formula & symmetry & case & theory & remark & result \\
\hline
Ga$_2$CaO$_4$ & Pna2$_1$ & Ge$_\text{Ga}$, in the growth limit that most favours this defect & ML-r2SCAN with HSE06 band edges & further charges may be stable & formation energy (E$_F$ = E$_g$/2) -0.68 eV \\
Ca$_2$BaO$_3$ & Immm & Li$_\text{Ca}$, in the growth limit that most favours this defect & ML-r2SCAN with HSE06 band edges & further charges may be stable & formation energy (E$_F$ = E$_g$/2) -0.11 eV \\
Ca$_2$Sr$_3$Si$_2$As$_6$ & C2/c & Mo$_\text{As}$, in the growth limit that most favours this defect & ML-r2SCAN with HSE06 band edges & further charges may be stable & formation energy (E$_F$ = E$_g$/2) 3.19 eV \\
wurtzite-stannite SnZnCu$_2$S$_4$ & - & N$_\text{S}$, in the growth limit that most favours this defect & ML-r2SCAN with HSE06 band edges & further charges may be stable & formation energy (E$_F$ = E$_g$/2) 2.70 eV \\
TbKS$_2$ & R$\bar{3}$m & P$_\text{S}$, in the growth limit that most favours this defect & ML-r2SCAN+rVV10 with HSE06 band edges & further charges may be stable & formation energy (E$_F$ = E$_g$/2) 1.33 eV \\
BiMgBa$_2$Sb & Cmc2$_1$ & Li$_\text{Ba}$, in the growth limit that most favours this defect & ML-r2SCAN+rVV10 with HSE06 band edges & further charges may be stable & formation energy (E$_F$ = E$_g$/2) 0.93 eV \\
Ge$_7$Si$_{25}$ & P1 & C$_\text{Ge}$, in the growth limit that most favours this defect & ML-r2SCAN with HSE06 band edges & further charges may be stable & formation energy (E$_F$ = E$_g$/2) 2.19 eV \\
PdRb$_2$F$_6$ & Fm$\bar{3}$m & H$_\text{i}$, in the growth limit that most favours this defect & ML-r2SCAN with HSE06 band edges & further charges may be stable & formation energy (E$_F$ = E$_g$/2) 0.67 eV \\
Sn$_3$O$_4$ & P4$_2$/mbc & Ag$_\text{i}$ & an ML model of the study of a defect (r2SCAN, against HSE06's band edges) & further charges may be stable & E$_{form}$ (mid-gap Fermi level, growth conditions favoring the defect) 1.49 eV \\
ZnBe2Se3 & Fddd & Li on Zn's site, in the growth that favours it most & ML-r2SCAN with HSE06 band edges & further charges may be stable & formation energy (E$_F$ = E$_g$/2) -0.41 eV \\
Ca$_7$HgSe$_8$ & P3m1 & Sc$_\text{i}$ & an ML model of the study of a defect (r2SCAN+rVV10, against HSE06's band edges) & further charges may be stable & E$_{form}$ (mid-gap Fermi level, growth conditions favoring the defect) 1.99 eV \\
Al$_2$Zn$_2$Se$_5$ & P2$_1$ & V$_\text{Se}$ & an ML model of the study of a defect (r2SCAN+rVV10, against HSE06's band edges) & further charges may be stable & E$_{form}$ (mid-gap Fermi level, growth conditions favoring the defect) 2.04 eV \\
VBiSrO$_5$ & P1 & Va$_\text{V}$, in the growth limit that most favours this defect & ML-r2SCAN+rVV10 with HSE06 band edges & further charges may be stable & formation energy (E$_F$ = E$_g$/2) 4.14 eV \\
ordered Ca$_{0.75}$Sr$_{0.25}$O & P$\bar{4}$3m & Ca$_\text{i}$, in the growth limit that most favours this defect & ML-r2SCAN with HSE06 band edges & further charges may be stable & formation energy (E$_F$ = E$_g$/2) -0.62 eV \\
K2Pt & P21/c & Fe on Pt's site, in the growth that favours it most & ML-r2SCAN+rVV10 with HSE06 band edges & further charges may be stable & formation energy (E$_F$ = E$_g$/2) 1.44 eV \\
In$_2$ZnAg$_2$O$_5$ & Cm & As$_\text{O}$ & an ML model of the study of a defect (r2SCAN, against HSE06's band edges) & further charges may be stable & E$_{form}$ (mid-gap Fermi level, growth conditions favoring the defect) 4.97 eV \\
ordered In$_{0.5}$Al$_{0.5}$N & Pmc2$_1$ & H$_\text{i}$ & an ML model of the study of a defect (r2SCAN, against HSE06's band edges) & further charges may be stable & E$_{form}$ (mid-gap Fermi level, growth conditions favoring the defect) 0.83 eV \\
ZnMg$_2$O$_3$ & Cmc2$_1$ & Cu$_\text{Mg}$, in the growth limit that most favours this defect & ML-r2SCAN with HSE06 band edges & further charges may be stable & formation energy (E$_F$ = E$_g$/2) 0.70 eV \\
Ti$_3$B$_{27}$O$_9$N$_{25}$ & P1 & O$_\text{i}$, in the growth limit that most favours this defect & ML-r2SCAN with HSE06 band edges & further charges may be stable & formation energy (E$_F$ = E$_g$/2) 2.82 eV \\
GaScAs$_2$ & Pna2$_1$ & Si$_\text{As}$, in the growth limit that most favours this defect & ML-r2SCAN with HSE06 band edges & further charges may be stable & formation energy (E$_F$ = E$_g$/2) 1.23 eV \\
AuTlSe & Cmcm & Cl$_\text{Se}$, in the growth limit that most favours this defect & ML-r2SCAN+rVV10 with HSE06 band edges & further charges may be stable & formation energy (E$_F$ = E$_g$/2) 1.11 eV \\
SnTiBa$_2$O$_6$ & Fmm2 & H$_\text{i}$ & an ML model of the study of a defect (r2SCAN, against HSE06's band edges) & further charges may be stable & E$_{form}$ (mid-gap Fermi level, growth conditions favoring the defect) 0.61 eV \\
orthorhombic Cu2ZnGeSe2S2 & Pmn21, no. 31 & substitutional erbium impurity at the copper site, under the most favorable growth conditions for the defect & ML-r2SCAN with HSE06 band edges & further charges may be stable & formation energy (E$_F$ = E$_g$/2) 2.89 eV \\
ordered Cd$_{0.8}$Zn$_{0.2}$S & R3m & Li$_\text{Zn}$, in the growth limit that most favours this defect & ML-r2SCAN with HSE06 band edges & further charges may be stable & formation energy (E$_F$ = E$_g$/2) 0.10 eV \\
K$_2$CsBAs$_2$ & C2/c & As$_\text{Cs}$, in the growth limit that most favours this defect & ML-r2SCAN+rVV10 with HSE06 band edges & further charges may be stable & formation energy (E$_F$ = E$_g$/2) 1.56 eV \\
ordered Mg$_{0.8}$Zn$_{0.2}$S & P2/m & V$_\text{Zn}$, in the growth limit that most favours this defect & ML-r2SCAN with HSE06 band edges & further charges may be stable & formation energy (E$_F$ = E$_g$/2) -0.09 eV \\
ordered Ba$_{0.75}$Sr$_{0.25}$O & Cmmm & La$_\text{Sr}$, in the growth limit that most favours this defect & ML-r2SCAN with HSE06 band edges & further charges may be stable & formation energy (E$_F$ = E$_g$/2) -1.82 eV \\
CaSi$_2$O$_5$ & P$\bar{1}$ & N$_\text{O}$, in the growth limit that most favours this defect & ML-r2SCAN with HSE06 band edges & further charges may be stable & formation energy (E$_F$ = E$_g$/2) 1.16 eV \\
SnBeAg$_2$Se$_4$ & I$\bar{4}$ & V$_\text{Be}$, in the growth limit that most favours this defect & ML-r2SCAN with HSE06 band edges & further charges may be stable & formation energy (E$_F$ = E$_g$/2) 0.89 eV \\
ZrSi$_3$Sb$_4$O$_{14}$ & C2/c & N$_\text{O}$, in the growth limit that most favours this defect & ML-r2SCAN with HSE06 band edges & further charges may be stable & formation energy (E$_F$ = E$_g$/2) 2.30 eV \\
MgBaF$_4$ & Cmc2$_1$ & F$_\text{i}$, in the growth limit that most favours this defect & ML-r2SCAN with HSE06 band edges & further charges may be stable & formation energy (E$_F$ = E$_g$/2) -0.53 eV \\
ordered Ga$_{0.875}$Al$_{0.125}$As & F$\bar{4}$3m & Si$_\text{Al}$, in the growth limit that most favours this defect & ML-r2SCAN with HSE06 band edges & further charges may be stable & formation energy (E$_F$ = E$_g$/2) 0.32 eV \\